Estimates for ideal, clean interfaces

According to ML-predicted r2SCAN+rVV10, a film of Co(0001) (P6_3/mmc) on GaSb(110) (F-43m) (remark: this method failed a lab check: work of separation) has an interface separation energy of 2.07 J m⁻².